Machine-learning estimates for possibly hypothetical materials (not first-principles results)

[ML-HSE06 hybrid DFT] C10H8Br4Cu2Pt [Pc]: estimated direct gap Eg,dir with spin-orbit coupling included = 1.83 eV
[ML-r2SCAN meta-GGA] HgMnSe2 [P-4m2], evaluated at temperature T = 300 K: lattice thermal conductivity at a crystallite size of 100 nm = 0.74 W/(m K)
[ML-r2SCAN+rVV10 shifted to the HSE06 gap] AgTiNbO5 [Cmce]: estimated absorption threshold measured from the band-gap energy = 0.246 eV
[ML-r2SCAN meta-GGA] SbGeNbO5 [Pca21]: estimated lowest direct bandgap = 2.05 eV
[ML-r2SCAN meta-GGA] La3Zn2Al3 [P-62m]: spectral reflectance R(λ) at 650 nm = 61.3 %
[ML-r2SCAN meta-GGA] Hf2PtBe3 [P63/mmc]: interband contribution to ε2 at 5 eV = 8.17
[ML-r2SCAN meta-GGA] CaMg2Cu [Cmcm], (041) facet: scalar surface stress ½ Tr f (positive if tensile) = 0.50 N/m
[ML-r2SCAN meta-GGA] InAg7Bi4Se9 [Cm]: average sound velocity = 1.37 km/s
[ML-r2SCAN+U] K4U3Fe4O17 [C2/m]: maximum spin moment within an atomic sphere = 3.98 Bohr magnetons
[ML-r2SCAN+rVV10] CaInGaH [P3m1]: density of states at the Fermi energy including spin-orbit interaction = 0.227 per eV per atom
[ML-r2SCAN meta-GGA] Mo2NiPd [Pmm2]: mass density = 10.6 g/cm^3
[ML-r2SCAN+rVV10] film of Pt2Si (112) on MgAs4 (101): d_min (film–substrate) = 2.41 Å